Estimated by a model fitted to DFT

compound, method, remark, work of separation [J/m²]
P42/mnm TaO2(110) on R-3m NaN3(01-12), ML-estimated r2SCAN+rVV10, this method failed a lab check: work of separation, 0.85